ML estimates for possibly hypothetical materials:

crystal & symmetry & case & theory & remark & result \\
\hline
Ca2HfTi2Pd2O12 & I41/a & Al on Ti's site, in the growth that favours it most & ML-r2SCAN with HSE06 band edges & further charges may be stable & energy of defect formation with the Fermi level at the gap centre 0.44 eV \\
SbW electrode on HfO$_2$, interfacial oxygen 2 nm⁻² & - & - & ML-r2SCAN & a learned potential made the glass & unrelaxed W$_{sep}$ 1.16 J m⁻² \\
SiO$_{0.44}$N$_{1.04}$–InGaAs$_2$ interface & - & - & ML-r2SCAN with hybrid band edges & a learned potential made the glass; this method failed a lab check & conduction band offset of Si$_1$O$_{0.44}$N$_{1.04}$ with respect to InGaAs$_2$ 3.39 eV \\
Pm-3m LaMg(100) on I-42d CuGaSe2(101) & - & - & ML-r2SCAN+rVV10 & this method failed a lab check & interface separation energy 2.47 J m⁻² \\
WS$_2$(0001) (P6$_3$/mmc)/Ba$_2$PdF$_6$(100) (Cmce) junction & - & - & ML-r2SCAN+rVV10 with HSE06 band edges & - & valence band offset of WS$_2$ with respect to Ba$_2$PdF$_6$ 2.17 eV \\
Pd$_5$SbSe & P4/mmm & (001)-oriented surface & ML-r2SCAN & - & hydrogen adsorption energy calculated with the r²SCAN functional -0.40 eV \\
Hf$_2$N$_2$S & P6$_3$/mmc & - & ML-r2SCANh & without LO-TO splitting & ω$_{max}$(Γ) 677 cm^-1 \\
Sc$_2$ZrS$_5$ & Pnma & - & ML-r2SCAN & - & modulus of rigidity 48.0 GPa \\
AgAlCr$_2$O$_8$ & I$\bar{4}$m2 & silver vacancy hopping, ion charge: 1, path: the easiest & ML-r2SCAN on a learned potential's paths & - & E$_{mig}$ 1.53 eV \\
SmAcBe$_2$O$_5$ & Cc & (010)-oriented surface & ML-r2SCAN & - & γ$_{surf}$ 1.30 J m⁻² \\
LaThB$_4$Ti$_2$ & Pbam & - & ML-r2SCAN & - & compression modulus 120 GPa \\
MnCuPdP & Imm2 & - & ML-r2SCAN & - & intraband plasma frequency 2.76 eV \\
VPt$_2$ & P6$_2$22 & - & ML-r2SCAN & - & orientation-averaged linear expansion coefficient α(300 K) 9.3 10⁻⁶/K \\
Rb$_3$Er$_2$Br$_9$ & P6$_3$/mmc & - & ML-r2SCAN+rVV10 & - & m$_h$* 1.65 m_e \\
SrBeGe & Pmn21 & (010) surface & ML-r2SCAN & - & γ$_{surf}$ 0.88 J m⁻² \\
interface between Al(001) and Y$_2$Si$_2$O$_7$(111) & - & - & ML-r2SCAN+rVV10 & this method failed a lab check & work of interfacial separation per unit area 0.84 J m⁻² \\
W(100) (Im$\bar{3}$m) on AlN(10$\bar{1}$0) (P6$_3$mc) & - & - & ML-r2SCAN+rVV10 & this method failed a lab check & interface separation energy 3.12 J m⁻² \\
bilayer Re3Se4Cl & - & - & ML-r2SCAN+rVV10 & this method failed a lab check & separation work 0.339 J m⁻² \\
Pb$_2$Bi$_2$O$_5$ & P2$_1$/m & bismuth vacancy & ML-HSE06 & further charges may be stable & transition level ε(+/0) measured from the VBM 0.85 eV \\
Cu$_2$SiI$_3$ & Cmc2$_1$ & iodine interstitial, in the growth limit that most favours this defect & ML-r2SCAN with HSE06 band edges & further charges may be stable & energy of defect formation with the Fermi level at the gap centre 1.97 eV \\
LiClO$_2$ in bilayer form & - & - & ML-r2SCAN+rVV10 & this method failed a lab check & separation work 0.285 J m⁻² \\
BaZnF$_4$(010) (Cmc2$_1$)/LaCuO$_2$(01$\bar{1}$2) (R$\bar{3}$m) junction & - & - & ML-r2SCAN+rVV10 with HSE06 band edges & - & valence band offset of BaZnF$_4$ with respect to LaCuO$_2$ -3.95 eV \\
amorphous Ge38Te45Se17 & - & - & ML-HSE06 & a learned potential made the glass & estimated band gap E$_g$ excluding band-tail states 1.37 eV \\
Au3Be on amorphous SiO2 & - & - & ML-r2SCAN & a learned potential made the glass; this method failed a lab check & EWF 4.40 eV \\